Formula, Symmetry, Theory, Band gap Eg neglecting spin-orbit coupling (r2SCAN) [eV]
S24H16FeN10Se2, P-1, ML-r²SCAN, 1.16
TlAg3Zn4F12, "Im-3, no. 204", ML-r²SCAN, 2.44
ZrCd8Sn3Ge4P16, "I-4, no. 82", ML-r²SCAN, 1.12
CaMg2N2, "P-3m1, no. 164", ML-r²SCAN, 2.73
C6H10CdCl4As2, "P2_1/c, no. 14", ML-r²SCAN, 3.70
Sn2OBrF, Pccm, ML-r²SCAN, 2.40
Ba2In2Ge4O13, "C2/c, no. 15", ML-r²SCAN, 3.26
B10H8Cl2Fe, "C2/c, no. 15", ML-r²SCAN, 2.37
Cs3Ra2I2Br5, P21/c, ML-r²SCAN, 4.59
LaFeMoO6, "P312, no. 149", ML-r²SCAN, 1.84
K3RbTl2Br6, C2/m, ML-r²SCAN, 4.11
CaMgPO3N, "Pnma, no. 62", ML-r²SCAN, 4.76
CsSr4Sb3, "P4/mmm, no. 123", ML-r²SCAN, 1.29
YbNb3(AsO4)6, "R3, no. 146", ML-r²SCAN, 1.71
Cs4K2NaCo6F26, R-3m, ML-r²SCAN, 1.05
Gd3Mg2TiO10, "C2/c, no. 15", ML-r²SCAN, 0.45